Predictions of a model fitted to DFT (not first-principles results)

We ran ML-r2SCAN+rVV10 shifted to the HSE06 gap on TlScAl2Cl8 (space group R-3) and found that its onset of direct absorption at 1 per μm is 4.38 eV.
When Ga1 O6 Ti1 V1 (space group #102) is calculated with ML-r2SCAN shifted to the HSE06 gap, the onset of direct absorption at 1 per μm is 2.77 eV.
We ran ML-r2SCAN+U shifted to the HSE06 gap on As2 Co1 O6 (space group #162) and found that its onset of direct absorption at 1 per μm is 4.59 eV.
We ran ML-r2SCAN shifted to the HSE06 gap on H6 Li1 Mn1 Sr2 (space group #225) and found that its onset of direct absorption at 1 per μm is 3.52 eV.
When Cu2 H2 Na1 O10 Si2 (space group #12) is calculated with ML-r2SCAN shifted to the HSE06 gap, the onset of direct absorption at 1 per μm is 2.53 eV.
We ran ML-r2SCAN+rVV10 shifted to the HSE06 gap on Ag1 Ba1 La1 S2 Se1 (space group #63) and found that its onset of direct absorption at 1 per μm is 3.05 eV.
When Ca3 I8 Mg1 Sn1 Sr2 (space group #15) is calculated with ML-r2SCAN+rVV10 shifted to the HSE06 gap, the onset of direct absorption at 1 per μm is 2.45 eV.
We ran ML-r2SCAN shifted to the HSE06 gap on Bi1 K1 Na1 Nb1 O5 (space group #129) and found that its onset of direct absorption at 1 per μm is 4.03 eV.
When C7H5BF2O3 (space group P21/c) is calculated with ML-r2SCAN+rVV10 shifted to the HSE06 gap, the onset of direct absorption at 1 per μm is 4.30 eV.
When C12H17NO5S (space group #2) is calculated with ML-r2SCAN+rVV10 shifted to the HSE06 gap, the onset of direct absorption at 1 per μm is 4.34 eV.
When Na3KNp2Se6 (space group C2/m) is calculated with ML-r2SCAN+rVV10 shifted to the HSE06 gap, the onset of direct absorption at 1 per μm is 2.23 eV.
When Hf3Pd4Bi4 (space group I-42m) is calculated with ML-r2SCAN shifted to the HSE06 gap, the onset of direct absorption at 1 per μm is 0.95 eV.
We ran ML-r2SCAN shifted to the HSE06 gap on C1 Fr1 N1 O1 (space group #73) and found that its onset of direct absorption at 1 per μm is 6.36 eV.
When Ba3 Cl42 I8 Pu7 Rb16 (space group #7) is calculated with ML-r2SCAN+rVV10 shifted to the HSE06 gap, the onset of direct absorption at 1 per μm is 1.57 eV.
We ran ML-r2SCAN shifted to the HSE06 gap on O6 Pt1 Sr2 Ti1 (space group #68) and found that its onset of direct absorption at 1 per μm is 2.97 eV.
When Cr1 O6 Sc1 Se1 (space group #163) is calculated with ML-r2SCAN+U shifted to the HSE06 gap, the onset of direct absorption at 1 per μm is 3.83 eV.
We ran ML-r2SCAN shifted to the HSE06 gap on Cs2 H7 K1 Mg2 (space group #139) and found that its onset of direct absorption at 1 per μm is 4.47 eV.
We ran ML-r2SCAN+rVV10 shifted to the HSE06 gap on Ge15 H15 I1 O2 (space group #2) and found that its onset of direct absorption at 1 per μm is 2.22 eV.
When C2 Lu1 S6 Tl1 (space group #4) is calculated with ML-r2SCAN shifted to the HSE06 gap, the onset of direct absorption at 1 per μm is 3.33 eV.
We ran ML-r2SCAN shifted to the HSE06 gap on Nb2O5 (space group Cmcm) and found that its onset of direct absorption at 1 per μm is 4.55 eV.
When KScMo3O8 (space group P63mc) is calculated with ML-r2SCAN+U shifted to the HSE06 gap, the onset of direct absorption at 1 per μm is 2.25 eV.
We ran ML-r2SCAN+rVV10 shifted to the HSE06 gap on Al1 Sb1 (space group #186) and found that its onset of direct absorption at 1 per μm is 2.18 eV.
We ran ML-r2SCAN+rVV10 shifted to the HSE06 gap on Ca1 La1 Rb1 Se3 (space group #63) and found that its onset of direct absorption at 1 per μm is 3.36 eV.
We ran ML-r2SCAN+rVV10 shifted to the HSE06 gap on Cl3 Cu1 Rb1 Tl1 (space group #63) and found that its onset of direct absorption at 1 per μm is 3.35 eV.